Values estimated by a neural network (not simulated directly):

With ML-r2SCAN+rVV10 with HSE06 band edges, we obtain for P42/mnm TaO2(100) on C2/c LiTa3O8(110) (remark: this method failed a lab check) a barrier height Φ$_{Bn}$ of 0.3 eV.
Calculations on a film of ZrS(001) on NaCl(100) with ML-r2SCAN+rVV10 with HSE06 band edges (remark: this method failed a lab check) yield a barrier height Φ$_{Bn}$ of 2.0 eV.
With ML-r2SCAN+rVV10 with HSE06 band edges, we obtain for a film of Fe(110) on Fe$_{3}$Ga$_{2}$Si$_{3}$(001) (P$\bar{1}$) (remark: this method failed a lab check) a barrier height Φ$_{Bn}$ of 0.8 eV.
Calculations on a film of Pd$_{2}$Si(10$\bar{1}$0) on Ga$_{2}$AsP(001) [zincblende (100)] with ML-r2SCAN+rVV10 with HSE06 band edges (remark: this method failed a lab check) yield a barrier height Φ$_{Bn}$ of 1.2 eV.
Calculations on a film of Nb$_{5}$Ge$_{3}$(101) on trigonal Si$_{3}$N$_{4}$(10$\bar{1}$0) with ML-r2SCAN+rVV10 with HSE06 band edges (remark: this method failed a lab check) yield a barrier height Φ$_{Bn}$ of 3.8 eV.
With ML-r2SCAN+rVV10 with HSE06 band edges, we obtain for a film of TaRu(111) on BaHfN$_{2}$(001) (remark: this method failed a lab check) a barrier height Φ$_{Bn}$ of 0.1 eV.
With ML-r2SCAN+rVV10 with HSE06 band edges, we obtain for a film of hexagonal Co(0001) on K$_{2}$Te(111) (remark: this method failed a lab check) a barrier height Φ$_{Bn}$ of 0.3 eV.
With ML-r2SCAN+rVV10 with HSE06 band edges, we obtain for a film of Mn$_{2}$Au(001) on cubic C(100) (remark: this method failed a lab check) a barrier height Φ$_{Bn}$ of 4.3 eV.
Calculations on a film of CrB(010) on Bi$_{2}$MgO$_{6}$(100) with ML-r2SCAN+rVV10 with HSE06 band edges (remark: this method failed a lab check) yield a barrier height Φ$_{Bn}$ of -1.0 eV.
With ML-r2SCAN+rVV10 with HSE06 band edges, we obtain for a film of NbAs(103) on NaMgF$_{3}$(001) (remark: this method failed a lab check) a barrier height Φ$_{Bn}$ of 3.3 eV.
Calculations on a film of Ir$_{4}$Si$_{5}$(001) on SrMoO$_{4}$(001) with ML-r2SCAN+rVV10 with HSE06 band edges (remark: this method failed a lab check) yield a barrier height Φ$_{Bn}$ of 0.6 eV.
With ML-r2SCAN+rVV10 with HSE06 band edges, we obtain for a film of Cr$_{2}$AlC(0001) on CaTiO$_{3}$(100) (remark: this method failed a lab check) a barrier height Φ$_{Bn}$ of 0.2 eV.
With ML-r2SCAN+rVV10 with HSE06 band edges, we obtain for a film of Sr$_{2}$Nb$_{5}$O$_{9}$(001) on RbF(100) (remark: this method failed a lab check) a barrier height Φ$_{Bn}$ of 1.0 eV.
Calculations on a film of NbSe$_{2}$(0001) on MgF$_{2}$(100) with ML-r2SCAN+rVV10 with HSE06 band edges (remark: this method failed a lab check) yield a barrier height Φ$_{Bn}$ of 3.9 eV.
With ML-r2SCAN+rVV10 with HSE06 band edges, we obtain for a film of TiAl(110) on BeO(10$\bar{1}$0) (remark: this method failed a lab check) a barrier height Φ$_{Bn}$ of 4.7 eV.
With ML-r2SCAN+rVV10 with HSE06 band edges, we obtain for a film of Au(110) on YOF(0001) (remark: this method failed a lab check) a barrier height Φ$_{Bn}$ of 3.7 eV.
With ML-r2SCAN+rVV10 with HSE06 band edges, we obtain for Fm-3m Co(110) on Pnma YScO3(001) (remark: this method failed a lab check) a barrier height Φ$_{Bn}$ of 3.0 eV.
Calculations on a film of TaRu(101) on BaSi$_{2}$O$_{5}$(100) with ML-r2SCAN+rVV10 with HSE06 band edges (remark: this method failed a lab check) yield a barrier height Φ$_{Bn}$ of 1.2 eV.
Calculations on a film of ThGe(100) on MgSe$_{2}$(100) with ML-r2SCAN+rVV10 with HSE06 band edges (remark: this method failed a lab check) yield a barrier height Φ$_{Bn}$ of 1.5 eV.
Calculations on a film of Ni$_{3}$Ge(100) on Ca$_{3}$V$_{2}$O$_{8}$(11$\bar{2}$) with ML-r2SCAN+rVV10 with HSE06 band edges (remark: this method failed a lab check) yield a barrier height Φ$_{Bn}$ of 0.9 eV.
Calculations on a film of Ti$_{2}$C(110) on AlSb(110) with ML-r2SCAN+rVV10 with HSE06 band edges (remark: this method failed a lab check) yield a barrier height Φ$_{Bn}$ of 0.9 eV.
Calculations on Fm-3m Cu(100) on Fm-3m BaSe(100) with ML-r2SCAN+rVV10 with HSE06 band edges (remark: this method failed a lab check) yield a barrier height Φ$_{Bn}$ of 0.5 eV.
With ML-r2SCAN+rVV10 with HSE06 band edges, we obtain for a film of Mn$_{2}$Au(001) on HfS$_{2}$(0001) (remark: this method failed a lab check) a barrier height Φ$_{Bn}$ of 0.3 eV.
Calculations on a film of V(111) on CaZn$_{2}$P$_{2}$(10$\bar{1}$1) with ML-r2SCAN+rVV10 with HSE06 band edges (remark: this method failed a lab check) yield a barrier height Φ$_{Bn}$ of 0.6 eV.